These calculated values have been blurred a little, so none is exact

4H-silicon carbide [P6<sub>3</sub>mc, hexagonal], Ti<sub>Si</sub>–P<sub>Si</sub> complex
functional: approximate HSE06
(+/0) defect level above the top of the valence band: 1.94 eV

theta-alumina, v<sub>Al</sub>–Mg<sub>Al</sub> complex
functional: approximate HSE06
remark: Mg_Al–v_Al(+2) can rearrange into a lower defect; the host may rearrange around Mg_Al–v_Al(+2); the host may rearrange around Mg_Al–v_Al(+1); Mg_Al–v_Al can rearrange into a lower defect
(2+/+) defect level above the top of the valence band: -0.23 eV

wurtzite gallium nitride [P6<sub>3</sub>mc, hexagonal], v<sub>Ga</sub>–B<sub>Ga</sub> complex
functional: approximate HSE06
remark: B_Ga–v_Ga can rearrange into a lower defect
E<sub>b</sub> for B<sub>Ga</sub><sup>0</sup> + v<sub>Ga</sub><sup>0</sup> ⇌ (B<sub>Ga</sub>-v<sub>Ga</sub>)<sup>0</sup> (positive means attraction): 0.39 eV

rhombohedral lanthanum aluminate [R-3c, rhombohedral], H<sub>i</sub>–v<sub>La</sub> complex
functional: approximate HSE06
remark: the host may rearrange around v_La–H_i(+1)
E<sub>b</sub> for v<sub>La</sub><sup>0</sup> + H<sub>i</sub><sup>+</sup> ⇌ (v<sub>La</sub>-H<sub>i</sub>)<sup>+</sup> (positive means attraction): 2.11 eV

m-hafnium oxide, Zr<sub>Hf</sub>–Ta<sub>Hf</sub> complex
functional: approximate HSE06
E<sub>b</sub> for E<sub>F</sub> at the CBM (positive means attraction): -0.31 eV

monoclinic ZrO2 [P21/c], Cl on O's site next to N on O's site
functional: approximate HSE06
remark: Cl_O–N_O(+5) may not be converged
E<sub>b</sub> for Cl<sub>O</sub><sup>+</sup> + N<sub>O</sub><sup>4+</sup> ⇌ (Cl<sub>O</sub>-N<sub>O</sub>)<sup>5+</sup> (positive means attraction): -0.02 eV

yttrium oxide [Ia-3, cubic], Sn interstitial migration, bixbyite, charge state 0
functional: approximate r2SCAN
remark: The lowest form's or the saddle's largest moves, in the smaller cell and then in HSE06, add up to over 0.8 Å, so HSE06's value is less sure
three-dimensional migration energy: 1.32 eV

hexagonal lanthanum oxide [P-3m1, trigonal], v<sub>La</sub>–N<sub>O</sub> complex
functional: approximate HSE06
E<sub>b</sub> for N<sub>O</sub><sup>-</sup> + v<sub>La</sub><sup>3-</sup> ⇌ (N<sub>O</sub>-v<sub>La</sub>)<sup>4-</sup> (positive means attraction): -0.8 eV